compound; functional; remark; hole barrier from the first layer into the second [eV]
CaSnO3/SrTiO3, (001) orientation, at the in-plane lattice constant of KTaO3; an ML model of a dielectric-dependent hybrid+SOC; this method failed a lab check; -1.10
BaGe0.25Ti0.75O3/BiGaO3, (001) orientation, at the in-plane lattice constant of LaGaO3; an ML model of a dielectric-dependent hybrid+SOC; this method failed a lab check; -0.87
PbHfO3/PbTiO3, (001) orientation, at the in-plane lattice constant of YLuO3; an ML model of a dielectric-dependent hybrid+SOC; this method failed a lab check; -0.26
β-Al1.5In0.25Ga0.25O3/β-Ga1.25Al0.75O3, (001) orientation, at the in-plane lattice constant of β-Al0.25Ga1.75O3; an ML model of a dielectric-dependent hybrid+SOC; this method failed a lab check; -0.22
K0.5Ag0.5SbO3/NaTaO3 on SrTiO3(001); an ML model of a dielectric-dependent hybrid+SOC; this method failed a lab check; 0.82
Bi0.5Y0.5ScO3/PbTiO3, (001) orientation, at the in-plane lattice constant of CaSnO3; an ML model of a dielectric-dependent hybrid+SOC; this method failed a lab check; -0.17
PbZrO3/PbTi0.5Zr0.5O3, (001) orientation, at the in-plane lattice constant of KTaO3; an ML model of a dielectric-dependent hybrid+SOC; this method failed a lab check; -0.10
KNb0.25Ta0.75O3/KNbO3, (001) orientation, at the in-plane lattice constant of Sr0.5Pb0.5TiO3; an ML model of a dielectric-dependent hybrid+SOC; this method failed a lab check; -0.15
YInO3/PbTiO3, (001) orientation, at the in-plane lattice constant of SrTiO3; an ML model of a dielectric-dependent hybrid+SOC; this method failed a lab check; -0.94
β-Al1.5In0.25Ga0.25O3/β-Al1.25Ga0.75O3 on β-Al1.25In0.25Ga0.5O3(−201); an ML model of a dielectric-dependent hybrid+SOC; this method failed a lab check; 0.15
SrZrO3/Sr0.5Ca0.5Zr0.75Ti0.25O3, (001) orientation, at the in-plane lattice constant of LaAl0.25Sc0.75O3; an ML model of a dielectric-dependent hybrid+SOC; this method failed a lab check; -0.16
AgNb0.25Ta0.75O3/PbTiO3, (001) orientation, at the in-plane lattice constant of LSAT; an ML model of a dielectric-dependent hybrid+SOC; this method failed a lab check; -0.40
β-Al0.25In0.5Ga1.25O3/β-Al1.25In0.25Ga0.5O3, (001) orientation, at the in-plane lattice constant of β-Al0.5Ga1.5O3; an ML model of a dielectric-dependent hybrid+SOC; this method failed a lab check; 0.45
β-ScGaO3/β-Al1.5Ga0.5O3 on β-Al0.75In0.5Ga0.75O3(001); an ML model of a dielectric-dependent hybrid+SOC; this method failed a lab check; 0.32
NaSbO3/PbTi0.75Sn0.25O3, (001) orientation, at the in-plane lattice constant of NdScO3; an ML model of a dielectric-dependent hybrid+SOC; this method failed a lab check; -1.49
LaSc0.25Al0.75O3/CaSnO3, (001) orientation, at the in-plane lattice constant of Ba0.5Sr0.5TiO3; an ML model of a dielectric-dependent hybrid+SOC; this method failed a lab check; 0.78
Ag0.5K0.5NbO3/CaSnO3, (001) orientation, at the in-plane lattice constant of K0.5Ag0.5TaO3; an ML model of a dielectric-dependent hybrid+SOC; this method failed a lab check; 1.12
CaSn0.25Zr0.75O3/PbHfO3, (001) orientation, at the in-plane lattice constant of PbSnO3; an ML model of a dielectric-dependent hybrid+SOC; this method failed a lab check; -1.35
β-Al0.75In0.5Ga0.75O3/β-In0.25Ga1.75O3 on β-Al1.25Ga0.75O3(010); an ML model of a dielectric-dependent hybrid+SOC; this method failed a lab check; 0.11
K0.5Na0.5Ta0.5Sb0.5O3/BiScO3, (001) orientation, at the in-plane lattice constant of KTa0.75Nb0.25O3; an ML model of a dielectric-dependent hybrid+SOC; this method failed a lab check; -1.27
KNbO3/PbTiO3, (001) orientation, at the in-plane lattice constant of KTaO3; an ML model of a dielectric-dependent hybrid+SOC; this method failed a lab check; -0.99
NaTaO3/CaSnO3 on AgTaO3(001); an ML model of a dielectric-dependent hybrid+SOC; this method failed a lab check; 0.49
β-Ga1.5In0.5O3/β-Al0.25In0.5Ga1.25O3, (010) orientation, at the in-plane lattice constant of β-Al0.25In0.25Ga1.5O3; an ML model of a dielectric-dependent hybrid+SOC; this method failed a lab check; -0.09
CaSn0.5Zr0.5O3/Pb0.5Ba0.5HfO3, (001) orientation, at the in-plane lattice constant of KTaO3; an ML model of a dielectric-dependent hybrid+SOC; this method failed a lab check; -1.16